ML-r2SCAN+SOC gives Ba2CaF6 in Immm a conduction spin splitting of 0 meV.

ML-r2SCAN+SOC predicts that Ba4MgO5 in No. 79 has a conduction spin splitting of 0 meV.

ML-r2SCAN+SOC predicts that chlorine in No. 64 has a conduction spin splitting of 0 meV.

ML-r2SCAN+SOC predicts that Cs2Ni(TeO3)2 in R-3m has a conduction spin splitting of 0 meV.

ML-r2SCAN+SOC predicts that LiTi2(VO4)3 in R32 has a conduction spin splitting of 0 meV.

ML-r2SCAN+SOC gives BiSbCl6 in P1 a conduction spin splitting of 125 meV.

ML-r2SCAN+SOC gives Bi3Ga5O12 in No. 230 a conduction spin splitting of 0 meV.

ML-r2SCAN+SOC predicts that RbYSnCl6 in No. 149 has a conduction spin splitting of 86 meV.

ML-r2SCAN+SOC predicts that RbK2TlI4 in No. 10 has a conduction spin splitting of 0 meV.

ML-r2SCAN+SOC gives C20H40Ag2N2O6F8 in No. 2 a conduction spin splitting of 0 meV.

ML-r2SCAN+SOC predicts that barium pyroborate in No. 14 has a conduction spin splitting of 0 meV.

ML-r2SCAN+SOC gives LiTl2Ag3Rh2Br12 in R-3 a conduction spin splitting of 0 meV.

ML-r2SCAN+SOC predicts that Si8H16Cl2O2Ru in C2/c has a conduction spin splitting of 0 meV.

ML-r2SCAN+SOC predicts that MgSnSbP in No. 9 has a conduction spin splitting of 18 meV.

ML-r2SCAN+SOC predicts that LiNi(CO3)(OH) in No. 7 has a conduction spin splitting of 0 meV.

ML-r2SCAN+SOC gives La3CrS2BrO5 in No. 143 a conduction spin splitting of 0 meV.